Crystal; Space group; Functional; K/μ
intermetallic Ti₃CrAu₂; Cmmm; ML-r2SCAN; 2.99